Output of a DFT surrogate for possibly hypothetical materials (not calculations).

At the ML-r2SCAN level, Sr4La2CuGe2Ir [F-43m] shows a Debye velocity of 2.18 km/s.

At the ML-r2SCAN level, Mn2CuNi2 [Pmma] shows a Debye velocity of 3.37 km/s.

At the ML-r2SCAN level, Ge5ZrRh6 [Cmmm] shows a Debye velocity of 2.73 km/s.

At the ML-r2SCAN level, ScIrGa5 [P4/mmm] shows a Debye velocity of 2.69 km/s.

At the ML-r²SCAN+U level, RaMnWO6 [P312] shows a Debye velocity of 2.79 km/s.

At the ML-r2SCAN level, Hf4Co21Cu2B2 [Pmmm] shows a Debye velocity of 3.03 km/s.

According to ML-r2SCAN, Be4SbO7 [F-43m] has a Debye velocity of 5.51 km/s.

According to ML-r²SCAN+rVV10, Be2Cd3Se5 [Cmce] has a Debye velocity of 2.34 km/s.

According to ML-r2SCAN, SrPt3As [P4/nmm] has a Debye velocity of 2.28 km/s.

According to ML-r2SCAN, Ta3InC2 [P63/mmc] has a Debye velocity of 3.61 km/s.

According to ML-r2SCAN, YHf2CaN4 [P2/m] has a Debye velocity of 4.68 km/s.

According to ML-r2SCAN, BaNi5 [P6/mmm] has a Debye velocity of 2.70 km/s.

At the ML-r2SCAN level, CaAg2HfF8 [Pmmm] shows a Debye velocity of 2.37 km/s.

According to ML-r²SCAN+U, MnCr4Cd2CuO16 [P-1] has a Debye velocity of 2.81 km/s.

According to ML-r2SCAN, PtZnSi [F-43m] has a Debye velocity of 1.80 km/s.

According to ML-r2SCAN, Mg6Al2Nb [P-62m] has a Debye velocity of 3.93 km/s.

According to ML-r²SCAN+rVV10, CH3KN2O [P212121] has a Debye velocity of 2.77 km/s.

According to ML-r2SCAN, Mn2In9 [P21/c] has a Debye velocity of 1.87 km/s.

According to ML-r²SCAN+rVV10, chromium silicon tritelluride [R-3] has a Debye velocity of 2.08 km/s.

According to ML-r2SCAN, CaLa3Y3 [P-1] has a Debye velocity of 2.11 km/s.

According to ML-r²SCAN+U, Ca3Mo2O7 [Immm] has a Debye velocity of 4.46 km/s.

According to ML-r²SCAN+U, ZnP2O4 [I41/a] has a Debye velocity of 2.81 km/s.

At the ML-r2SCAN level, Li2Au2SnSb [P-4m2] shows a Debye velocity of 1.66 km/s.

According to ML-r2SCAN, FeAl2Ge [P42/mnm] has a Debye velocity of 4.15 km/s.